The numbers that follow are not calculations or measurements: all are machine-learned estimates of what the specified method would give. Some random noise has been added.

What does estimated HSE06 give for the binding energy of the added interstitial of Hf at an interstitial site added to a vacancy with two Mg on neighbouring lattice sites in Si (Fd-3m) (remark: all defects neutral)? 2.36 eV.
The binding energy (cost of moving the two defects far apart, all species neutral) obtained with estimated HSE06 for a single Ag interstitial and a single Be atom replacing Si on neighbouring sites in silicon is 2.0 eV.
For a system consisting of the 1NN complex of Mg on a host lattice site with the Re_Si substitutional defect in silicon, the estimated HSE06 binding energy (cost of moving the two defects far apart, all species neutral) is about 1.2 eV.
Next is Fe at an interstitial site adjacent to Mg at a site normally held by Si in SiGe, ordered as zinc blende (the real alloy is random) (remark: all defects neutral), where estimated HSE06 puts the defect-defect binding energy at 1.5 eV.
In estimated HSE06, the pair binding strength (energy by which the neutral pair lies below its separate neutral constituents) associated with a substitutional N atom next to substitutional Ga on the Si site in silicon is 2.0 eV.
If you need the association energy (energy released on pairing, with all species neutral) for N on a host lattice site in the first coordination shell of a single W interstitial in germanium, estimated HSE06 gives about 3.3 eV.
With estimated HSE06, the pair binding energy (energy of the isolated neutral defects minus that of the neutral pair) for the Nb_Ge substitutional defect with the H_i defect as its nearest neighbour in SiGe, ordered as zinc blende (the real alloy is random) is about 1.6 eV.
The estimated HSE06 value of the pair binding energy (neutral charge states, negative if unbound) for a defect pair in silicon with B on the Si sublattice next to the Ru interstitial is 1.1 eV.
Evaluating the binding energy of the added interstitial for an interstitial Au atom bound to the vacancy-dopant cluster Bi2V in silicon (remark: all defects neutral) with estimated HSE06 gives 3.4 eV.
Estimated HSE06 puts the binding energy (separated minus paired, all defects neutral) for the nearest-neighbour pair of the Br_Ge substitutional defect and B on the Ge sublattice in SiGe (F-43m) at about 1.55 eV.
Modelling the defect in germanium made by adding an interstitial H atom to a cluster of four N substituted next to a vacancy with estimated HSE06, one finds that the sequential binding energy (energy with which the preformed neutral cluster holds one further neutral interstitial) is 2.3 eV.
We report the estimated HSE06 incremental binding energy (separate cluster and interstitial minus the combined complex, all neutral) for Au at an interstitial site attached to a complex of one vacancy and three Zn on adjoining lattice sites in germanium as 4.21 eV.
System: one Ga atom in place of a host Si atom directly beside the Zr_i defect in SiGe; functional: estimated HSE06; defect-pair binding energy (all species neutral, positive for attraction): 1.6 eV.
In the estimated HSE06 description of a monovacancy with four B substituted in its first shell in Ge (Fd-3m) with interstitial Au attached (remark: all defects neutral), the stepwise interstitial binding energy is 4.2 eV.
The short answer is that the estimated HSE06 defect-pair binding energy for a defect pair in silicon with the Ti_i defect next to Sr substituting for Si (remark: all defects neutral) is 2.8 eV.
